Estimated by a model fitted to DFT

estimated r2SCAN+rVV10 gives hexagonal MoP (10-11)/tetragonal Ir3Si (001) a work per unit area to separate the interface into two free surfaces of 4.6 J m-2.